Estimates for ideal, clean interfaces

surrogate r²SCAN+rVV10 predicts that a cubic Rb2O(111)/tetragonal Ga2Te5(100) junction has a work of interfacial separation of 0.38 J/m^2.
surrogate r²SCAN+rVV10 gives an orthorhombic HfTe5(010)/hexagonal Nb2AlC(0001) junction a work of interfacial separation of 2.18 J/m^2.
surrogate r²SCAN+rVV10 predicts that P63/mmc Ru(10-10) on P63/mmc RhTe(10-11) has a work of interfacial separation of 3.2 J/m^2.
surrogate r²SCAN+rVV10 gives a hexagonal Mg(0001)/tetragonal SrCu2O2(100) junction (remark: this method failed a lab check: work of separation) a work of interfacial separation of 0.99 J/m^2.
surrogate r²SCAN+rVV10 predicts that a trigonal Ta2C(01-11)/fcc Ag(111) junction has a work of interfacial separation of 2.45 J/m^2.
surrogate r²SCAN+rVV10 gives a cubic YH2(111)/6H SiC(0001)A junction (remark: this method failed a lab check: work of separation) a work of interfacial separation of 2.71 J/m^2.
surrogate r²SCAN+rVV10 gives a Zr(0001)/orthorhombic perovskite-structured CaTiO3(100) stack (remark: this method failed a lab check: a work of adhesion's change between two substrates) a work of separation (WoS) of 2.37 J/m^2.
surrogate r²SCAN+rVV10 gives a cubic YIr2(111)/hexagonal GaN(0001)B junction (remark: this method failed a lab check: work of separation) a work of interfacial separation of 4.56 J/m^2.
surrogate r²SCAN+rVV10 gives a cubic Nb3Ge(100)/tetragonal TaAs(001) junction a work of interfacial separation of 4.31 J/m^2.
surrogate r²SCAN+rVV10 gives an antifluorite Ir2P(110)/TaN(10-10) [P-6m2] junction a work of interfacial separation of 2.35 J/m^2.
surrogate r²SCAN+rVV10 predicts that a L12 VRh3(100)/β-W(100) junction has a work of interfacial separation of 5.85 J/m^2.
surrogate r²SCAN+rVV10 gives Pnma ZrPtGe(001) on P42/mnm MgTa2O6(100) (remark: this method failed a lab check: work of separation) a work of interfacial separation of 1.2 J/m^2.
surrogate r²SCAN+rVV10 predicts that a L12 CuAu3(110)/cubic InP(100) junction (remark: this method failed a lab check: work of separation) has a work of interfacial separation of 2.28 J/m^2.
surrogate r²SCAN+rVV10 predicts that a rhombohedral Pt2Te3(0001)/orthorhombic CrB(010) junction has a work of interfacial separation of 2.09 J/m^2.
surrogate r²SCAN+rVV10 gives a NiAs-type RhTe(10-11)/rhombohedral Pt3Te4(0001) junction a work of interfacial separation of 0.66 J/m^2.
surrogate r²SCAN+rVV10 gives a fcc Pt(100)/hexagonal WSe2(0001) junction (remark: this method failed a lab check: work of separation) a work of interfacial separation of 1.37 J/m^2.
surrogate r²SCAN+rVV10 predicts that a rhombohedral TiNb3O6(10-11)/cubic PbTiO3(110) junction has a work of interfacial separation of 1.78 J/m^2.
surrogate r²SCAN+rVV10 gives Fm-3m Al(100) on I4/mmm Ba2ZrO4(001) (remark: this method failed a lab check: work of separation) a work of interfacial separation of 0.97 J/m^2.
surrogate r²SCAN+rVV10 gives a trigonal ZrTe2(0001)/hexagonal Na3Sb(10-10) junction (remark: this method failed a lab check: work of separation) a work of interfacial separation of 0.43 J/m^2.
surrogate r²SCAN+rVV10 predicts that P6/mmm MgB2(10-10) on Fm-3m Pt(111) has a work of interfacial separation of 4.71 J/m^2.
surrogate r²SCAN+rVV10 predicts that a rock-salt LiH(100)/cubic SnF3(100) junction has a work of interfacial separation of 0.49 J/m^2.
surrogate r²SCAN+rVV10 gives R-3m LiPb(11-20) on Fm-3m TbAs(100) a work of interfacial separation of 0.88 J/m^2.
surrogate r²SCAN+rVV10 gives an orthorhombic Rh2S3(100)/tetragonal ThOS(001) junction a work of interfacial separation of 0.62 J/m^2.
surrogate r²SCAN+rVV10 predicts that Pm-3m NbRh3(110) on I-42d CaGeN2(110) (remark: this method failed a lab check: work of separation) has a work of interfacial separation of 3.03 J/m^2.